1. amorphous SiO2/HfO2 interface modified by an oxide layer of 50 at.% La and 50 at.% Rb on a cation basis: ML-DFT (r2SCAN) (remark: a learned potential made the glass; this method failed a lab check; the HfO2 is largely crystalline) threshold shift -1.364 V
2. Ti4AlSi12Ni2 (C2/m): ML-DFT (r2SCAN) bulk modulus 146 GPa
3. AlNbMoO7 (P2/c), F_O center: ML-r2SCAN with HSE06 band edges (remark: further charges may be stable) transition level above valence band (+1/0) 2.97 eV
4. LiInTeS (Cc): ML-DFT (r2SCAN) (remark: without LO-TO splitting) top optical phonon 368 cm-1
5. (021) La3MgNi3 surface (Cmcm): ML-DFT (r2SCAN) work function 2.52 eV
6. amorphous Si88Ti12 oxide: an ML model of a learned potential density 2.24 g/cm³
7. FrCu2IBr2 (P21/m): ML-hybrid DFT (HSE06) estimated band gap 3.30 eV
8. Na2Pd(NO2)4 (Pna21): ML-DFT (r2SCAN) shear modulus 10.5 GPa